Estimated by a model fitted to DFT

ML-predicted r2SCAN+rVV10 run on D88 Ti₅Si₃ (0001)/trigonal ZrSe₂ (0001) junction (remark: this method failed a lab check: work of separation) finished: interface separation energy = 1.8 J/m2
ML-predicted r2SCAN+rVV10 run on rhombohedral Bi₃Se₄ (0001)/cubic V₃Si (111) junction finished: interface separation energy = 3.22 J/m2